Properties predicted by machine learning for known or invented materials:

Compound  Method  Remark  Result
GaSiAsTe glass (atomic ratio Ga:Si:As:Te = 19:17:10:54)  ML-r2SCAN+D3  a learned potential made the glass  energy of formation (E_form) -0.10 eV atom⁻¹
glassy NiCoHfTa (atomic ratio Ni:Co:Hf:Ta = 43:34:16:7)  ML-r2SCAN meta-GGA  a learned potential made the glass  formation energy relative to the pure elements -0.13 eV atom⁻¹